Machine-learning estimates for materials that may not exist:

## film of amorphous AlYO3 on single-layer molybdenum disulfide
ML-r2SCAN with hybrid band edges results
remark: a learned potential made the glass; this method failed a lab check
conduction-edge offset (barrier for electrons): 3.13 eV

## film of amorphous Si0.7Ta0.3O1.31N0.56 on gallium nitride
ML-r2SCAN with hybrid band edges results
remark: a learned potential made the glass; this method failed a lab check
conduction-edge offset (barrier for electrons): 1.89 eV

## film of amorphous B0.8Si0.2O1.6 on 4H-SiC
ML-r2SCAN with hybrid band edges results
remark: a learned potential made the glass; this method failed a lab check
conduction-edge offset (barrier for electrons): 3.73 eV

## film of amorphous Si0.8Ga0.2O1.9 on single-layer tungsten disulfide
ML-r2SCAN with hybrid band edges results
remark: a learned potential made the glass; this method failed a lab check
conduction-edge offset (barrier for electrons): 1.81 eV